single-layer MoSe$_2$ supported on IrO$_2$ (110) by ML-r2SCAN+rVV10 → unrelaxed work of adhesion 0.5 J/m^2
monolayer α-In2Se3 (octahedral In down) on ZrTe2 by ML-r2SCAN+rVV10 → unrelaxed work of adhesion 0.3 J/m^2
single-layer GaS supported on Pb (111) by ML-r2SCAN+rVV10 → unrelaxed work of adhesion 0.3 J/m^2
single-layer GaTe supported on TiSe$_2$ by ML-r2SCAN+rVV10 → unrelaxed work of adhesion 0.2 J/m^2
single-layer TiS$_3$ supported on TaN (110) by ML-r2SCAN+rVV10 → unrelaxed work of adhesion 4.9 J/m^2
single-layer PbI$_2$ supported on Ti$_2$CCl$_2$ by ML-r2SCAN+rVV10 → unrelaxed work of adhesion 0.2 J/m^2
monolayer InSe on VTe2 by ML-r2SCAN+rVV10 → unrelaxed work of adhesion 0.2 J/m^2
single-layer PtSe$_2$ supported on As (01$\bar{1}$2) by ML-r2SCAN+rVV10 → unrelaxed work of adhesion 0.4 J/m^2